Estimated by a model fitted to DFT

Crystal & Method & Remark & Ideal work of separation [J m-2] \\
\hline
Be(0001) on top of Bi2O3(−101) (bismite type) & ML-estimated r2SCAN+rVV10 & this method failed a lab check: a work of adhesion's change between two substrates & 1.5 \\
Pm-3m LaPb3(111) on C2/m NbAs2(10-1) & ML-estimated r2SCAN+rVV10 & - & 1.2 \\